Properties predicted by machine learning for possibly hypothetical materials (not calculations).

InxGa1−xAs (x = 0.6875)/InxAl1−xAs (x = 0.5) heterojunction, pseudomorphic on GaSb(001) by ML-HSE06 with spin–orbit coupling (remark: this method failed a lab check) -> electron barrier from the first layer into the second 0.6 eV
Ni(001)/rhenium diboride-type ReB2(10−10) interface by ML-r2SCAN+rVV10 (remark: this method failed a lab check) -> work of separation 5.1 J/m²
Ti2GaSi3 (space group Amm2) by ML-r²SCAN -> formation energy -0.5 eV per atom
Na(110)/molybdenum disilicide-type MoSi2(101) interface by ML-r2SCAN+rVV10 (remark: this method failed a lab check) -> work of separation 1.5 J/m²
Li3AmSc2WO10 (space group P-1) by ML-HSE06 with spin-orbit coupling -> predicted band gap 2.6 eV
AlInAs2(001) [zincblende (100)]/Si(110) junction by ML-r2SCAN+rVV10 with HSE06 band edges -> valence offset (film less substrate) -0.2 eV
cubic zirconium vanadate (space group Pa-3) by ML-r²SCAN (remark: without LO-TO splitting) -> highest zone-center phonon frequency 1054 cm⁻¹
SrZrO3/SrSnO3 heterojunction, pseudomorphic on PrScO3(001) by an ML model of a dielectric-dependent hybrid with spin–orbit coupling (remark: this method failed a lab check) -> hole barrier from the first layer into the second 0.1 eV
Ti3SiC2 on ZnS(001) by ML-r2SCAN with HSE06 band edges (remark: this method failed a lab check) -> electron barrier 0.8 eV
AsS2 (space group P21), As and S on each other's sites, charge: 0 by ML-r2SCAN+rVV10 -> energy to exchange two nearby atoms 1.3 eV
Ag3Sb in contact with AlSb(001) by ML-r2SCAN with HSE06 band edges (remark: this method failed a lab check) -> electron barrier 1.1 eV
Nd2CuAlO6 (space group P21/c) by ML-r²SCAN (remark: 4f levels left out) -> predicted band gap 1.2 eV